Learned estimates of DFT results (not simulated directly):

crystal & theory & n-SBH [eV] \\
\hline
V(110) on top of CaWO4(001) & ML-r2SCAN+rVV10 with HSE06 band edges & 1.1 \\
Zn(0001) on NaTaO3(010) (orthorhombic perovskite structure) & ML-r2SCAN+rVV10 with HSE06 band edges & 0.4 \\
Hf(0001) on top of SrF2(110) & ML-r2SCAN+rVV10 with HSE06 band edges & 2.3 \\
Ag(111) on top of α-cristobalite-structured SiO2(001) & ML-r2SCAN+rVV10 with HSE06 band edges & 3.5 \\
W(110) on GaN(11−20) (wurtzite structure) & ML-r2SCAN+rVV10 with HSE06 band edges & 1.0 \\
Re(0001) on Li2SiO3(100) (lithium metasilicate structure) & ML-r2SCAN+rVV10 with HSE06 band edges & 3.1 \\
Zr(0001) on top of Y2Si2O7(110) & ML-r2SCAN+rVV10 with HSE06 band edges & 1.6 \\
Bi(0001) on ThO2(110) (fluorite structure) & ML-r2SCAN+rVV10 with HSE06 band edges & 4.3 \\
CuZn(110) on top of Li3PO4(010) & ML-r2SCAN+rVV10 with HSE06 band edges & 4.5 \\
Nb(110) on top of ScPO4(100) & ML-r2SCAN+rVV10 with HSE06 band edges & 1.8 \\
Ba(110) on top of AlN(11−20) & ML-r2SCAN+rVV10 with HSE06 band edges & 2.3 \\
NiAl(110) on CaO(001) (rock salt structure) & ML-r2SCAN+rVV10 with HSE06 band edges & 2.3 \\